Machine-learning estimates for possibly hypothetical materials:

In$_{0.1875}$Ga$_{0.8125}$As$_{0.125}$Sb$_{0.875}$/GaAsP (P content 12.5%) heterojunction grown on GaAs(001) by ML-HSE06 + SOC (remark: this method failed a lab check) → hole barrier from the first layer into the second 1.2 eV